# Learned estimates of DFT results for known or invented materials (not simulated directly)

Task: estimate the ML model of the study of a defect (r2SCAN, against HSE06's band edges) result for an interstitial H atom in Cu₂SiTe₄Zn (I4̄2m, #121) (remark: further charges may be stable).
Answer: defect formation energy for a midgap Fermi level, minimized over the allowed atomic chemical potentials 1.62 eV

Q: What does ML-DFT (r2SCAN) give for MgNa2ZrF8 (I-4)?
A: The electron effective mass is 24.2 m_e.

Q: What does ML-DFT (r2SCAN) give for a dilute Mo solute in W (Im-3m)?
A: The heat of solution with respect to the pure elemental solute is -0.11 eV.

Task: estimate the ML-r2SCAN with HSE06 band edges result for Ti3SiC2 on 3C-SiC(001) (remark: this method failed a lab check).
Answer: n-type Schottky barrier 0.18 eV

Q: What does ML-hybrid DFT (HSE06) give for CCaO₄Pa₂ (101̄1) (R3̄m, #166) (from the bulk band edges)?
A: The ionisation energy is 4.36 eV.

Task: estimate the ML model of a dielectric-dependent hybrid with spin–orbit coupling result for SrTiO3/AgNbO3 on PbSnO3(001) (remark: this method failed a lab check).
Answer: valence band step from AgNbO₃ to SrTiO₃ -0.41 eV

Task: estimate the ML model of a learned potential result for amorphous Be59Y24Si11Ti6 oxide.
Answer: mass density ρm 3.68 g/cm³

Task: estimate the ML-DFT (r2SCAN) result for the Co_Ru + Ru_Co antisite pair in Al-Ru-Co-Sn compound AlRuCoSn (F4̄3m, #216) (charge: 0).
Answer: ΔE for site exchange of a nearby atom pair -0.10 eV

Task: estimate the ML-DFT (r2SCAN) result for Ta₅NbC₄ (tantalum niobium carbide) (C2/m, #12).
Answer: bulk modulus 276 GPa

Task: estimate the ML-DFT (r2SCAN) result for a (110)-oriented surface of Co-Ga compound CoGa₆ (Cmcm, #63).
Answer: E_vac − EF 4.34 eV

Task: estimate the ML-r2SCAN+rVV10 result for hexagonal Hf(101̄0) on top of orthorhombic MgGeN₂(120) (remark: this method failed a lab check).
Answer: interfacial work of separation 4.02 J m⁻²

Q: What does ML-DFT (r2SCAN) give for melt-quenched amorphous Nb₃₈N₅₄Si₈ (remark: a learned potential made the glass; the modulus is about 15% above a fully relaxed glass's)?
A: The E is 165 GPa.

Q: What does ML-DFT (r2SCAN) give for InMgPSe (R3m, #160)?
A: The average linear thermal expansion coefficient at 300 K is 5.0 10⁻⁶/K.

Task: estimate the ML-HSE06 with spin–orbit coupling result for the Zn₀.₆₂₅Mg₀.₃₇₅S₀.₆₂₅Se₀.₃₇₅/ZnSTe (Te fraction 0.375) heterojunction, (001) orientation, at the in-plane lattice constant of Al₀.₈₇₅Ga₀.₁₂₅As (remark: this method failed a lab check).
Answer: conduction band step from Zn₀.₆₂₅Mg₀.₃₇₅S₀.₆₂₅Se₀.₃₇₅ to ZnS₀.₆₂₅Te₀.₃₇₅ -0.04 eV

Task: estimate the ML-DFT (r2SCAN) result for InAg₂F₇ (indium silver fluoride) (P2₁/c, #14).
Answer: formation enthalpy -1.89 eV per atom

Task: estimate the ML-r2SCAN+rVV10 with HSE06 band edges result for a delafossite PtCoO₂(0001) contact on hexagonal GaS(0001) (remark: this method failed a lab check).
Answer: n-type Schottky barrier 0.90 eV